Estimates for ideal, clean interfaces

compound & functional & remark & separation work [J m⁻²] \\
\hline
cubic PtSn$_2$(111) covered by hexagonal magnesium(0001) & ML-r2SCAN+rVV10 & - & 1.3 \\
orthorhombic Hf$_3$AlN(010) covered by cubic NdPt$_2$(110) & ML-r2SCAN+rVV10 & - & 4.3 \\
R-3m HgIn(10-14) on P63/mmc Er(10-10) & ML-r2SCAN+rVV10 & - & 2.5 \\
I4/mmm Pt2Si(100) on I4/mmm SnF4(001) & ML-r2SCAN+rVV10 & this method failed a lab check: work of separation & 0.4 \\
orthorhombic copper germanium telluride (010) covered by tetragonal iron platinum (101) & ML-r2SCAN+rVV10 & - & 1.6 \\
tetragonal niobium arsenide (001) covered by cubic VTc(100) & ML-r2SCAN+rVV10 & - & 4.8 \\
Pm-3m TmMg(100) on Pnma YCrO3(001) & ML-r2SCAN+rVV10 & this method failed a lab check: work of separation & 3.2 \\
cubic BaMoO$_3$(111) covered by rhombohedral bismuth(01$\bar{1}$2) & ML-r2SCAN+rVV10 & - & 1.8 \\
cubic scandium monosulfide (100) covered by tetragonal copper dialuminide (211) & ML-r2SCAN+rVV10 & - & 1.4 \\
tetragonal Hf$_3$Te$_2$(001) covered by cubic gold(100) & ML-r2SCAN+rVV10 & - & 0.9 \\
monoclinic lanthanum vanadate (011) covered by rhombohedral nickel carbide (01$\bar{1}$2) & ML-r2SCAN+rVV10 & this method failed a lab check: work of separation & 1 \\
cubic ScAuSn(110) covered by hexagonal Zr$_5$Si$_3$(10$\bar{1}$0) & ML-r2SCAN+rVV10 & this method failed a lab check: work of separation & 3.1 \\